{"formula": "GaSF", "sg": "No. 58", "xc": "ML-PBE0", "remark": "without LO-TO splitting", "maximum zone-center phonon frequency (no LO-TO splitting) [1/cm]": 561}
{"formula": "W(110) on Na2O(110) (antifluorite structure)", "xc": "ML-r²SCAN+rVV10", "remark": "this method failed a lab check", "reversible work per unit area to separate the interface into two free surfaces [J m⁻²]": 1.71}
{"formula": "amorphous tantalum silicon aluminum lanthanum oxide (Si/(Ta+Si+Al+La) = 0.27, Al/(Ta+Si+Al+La) = 0.1, La/(Ta+Si+Al+La) = 0.09)", "xc": "ML-r²SCAN+rVV10", "remark": "a learned potential made the glass", "elastic modulus [GPa]": 79}
{"formula": "Rb3V2F9 (10-10)", "sg": "No. 194", "case": "from the bulk band edges", "xc": "ML-r²SCAN+rVV10", "ionization potential [eV]": 3.88}